Output of a DFT surrogate for known or invented materials.

| crystal | space group | theory | phonon-limited resistivity at 300 K [μΩ cm] |
|---|---|---|---|
| Co6Zn5Ge | Cmmm | ML-r²SCAN | 11.8 |
| Pt3Co2Ca5 | P4 | ML-PBEsol | 45.8 |
| Au4ZnAl8Y3 | P1 | ML-r²SCAN | 22.2 |
| CuCo2Ge3 | Pmc2_1 | ML-r²SCAN | 26.1 |
| Hf3Si | P4_2/n | ML-PBEsol | 184 |
| Co2Ca2Rb3K3Cl4 | R3m | ML-PBEsol | 60 |
| Pd2BaSi | Pmmn | ML-r²SCAN | 21.0 |
| CaNb3AgAs2P | Cm | ML-r²SCAN | 73 |
| Ti23N30 | C2/m | ML-r²SCAN | 109 |
| CoTiGe | Pnma | ML-r²SCAN | 101 |
| HoGa2 | Imma | ML-r²SCAN | 28.6 |
| Pr3Ga4Rh12S2 | I4132 | ML-PBEsol | 87 |
| Rh2WMg | I4/mmm | ML-PBEsol with spin–orbit coupling | 21.4 |
| ZnInGe2Pt2 | R-3m | ML-r²SCAN | 20.3 |
| CuCaGe | P4/nmm | ML-r²SCAN | 19.3 |
| Al5Ag2Ti | P4/mmm | ML-r²SCAN | 12.7 |